crystal & space group & system & functional & remark & result \\
\hline
Ba-Mg-Sn compound BaMg$_{3}$Sn$_{2}$ & P6/mmm & - & ML-DFT (r2SCAN) & - & plasma frequency 2.50 eV \\
a-Nb$_{23.3}$Si$_{4.2}$Bi$_{2.4}$O$_{70.1}$ & - & - & ML-DFT (r2SCAN) & a learned potential made the glass & static dielectric constant 19.7 \\
TiC on GaSb(001) & - & - & ML-DFT (r2SCAN) & - & interface energy 1.08 J/m² \\
Sr$_{3}$BO$_{3}$P & P6$_{3}$/mmc & - & ML-r²SCAN+rVV10 & - & formation energy -2.62 eV per atom \\
francium gadolinium oxide FrGdO$_{2}$ & P6$_{3}$/mmc & vacancy on the Fr sublattice (V$_{\mathrm{Fr}}$), in the growth that favours it most & ML-r²SCAN with HSE06 band edges & further charges may be stable & formation energy with Fermi level in mid gap -0.04 eV \\
niobium dinitride & P2$_{1}$/c & - & ML-PBEsol+U & without LO-TO splitting & highest zone-center phonon frequency 1023 cm⁻¹ \\
bismuth indium sulfide BiInS & Pnma & - & ML-r²SCAN+rVV10 & - & mean electron effective mass 0.159 electron masses \\
SnZnNaKSe$_{4}$ & P2/c & - & ML-r²SCAN+rVV10 & - & shear modulus 13.2 GPa \\